Values estimated by a neural network for known or invented materials (not simulated directly)

We ran ML-r²SCAN+rVV10 on Hf3S8Sn2 (C2/m) (temp. 300 K) and found that its isotopically pure lattice thermal conductivity is 1.55 W/mK.

We ran ML-r²SCAN+rVV10 on Rb2S6Sc2Sn (C2/m) (temp. 300 K) and found that its isotopically pure lattice thermal conductivity is 2.48 W/mK.

When BeCd4S5 (I-4) is calculated with ML-DFT-r2SCAN, the isotopically pure average lattice thermal conductivity at room temperature (r2SCAN, BTE) is 6.4 W/mK.

When AlGaSr2Te5 (Cmc21) (temp. 300 K) is calculated with ML-r²SCAN+rVV10, the isotopically pure lattice thermal conductivity is 0.89 W/mK.

We ran ML-DFT-r2SCAN on Ga2O8Zn5 (R3m) and found that its isotopically pure average lattice thermal conductivity at room temperature (r2SCAN, BTE) is 16.7 W/mK.

When Cs2F4Mg (I4/mmm) (temp. 300 K) is calculated with ML-DFT-r2SCAN, the isotopically pure lattice thermal conductivity is 2.56 W/mK.

When O4PdTh (Cmmm) (temp. 300 K) is calculated with ML-DFT-r2SCAN, the isotopically pure lattice thermal conductivity is 14.9 W/mK.

When HfRbSe4Tm (P-1) (temp. 300 K) is calculated with ML-r²SCAN+rVV10, the isotopically pure lattice thermal conductivity is 1.46 W/mK.

When AlMg2O6Pa (R3) (temperature: 300) is calculated with ML-DFT-r2SCAN, the isotopically pure average lattice thermal conductivity at room temperature (r2SCAN, BTE) is 6.9 W/mK.

We ran ML-DFT-r2SCAN on F6LaSr (P-1) (temp. 300 K) and found that its isotopically pure lattice thermal conductivity is 1.64 W/mK.

When MgNi2F6 (P-31m) (at 300 K) is calculated with ML-DFT-r2SCAN, the isotopically pure lattice thermal conductivity is 11.5 W/mK.

When AlBC2N4 (I-42d) (temperature: 300) is calculated with ML-DFT-r2SCAN, the isotopically pure average lattice thermal conductivity at room temperature (r2SCAN, BTE) is 22.8 W/mK.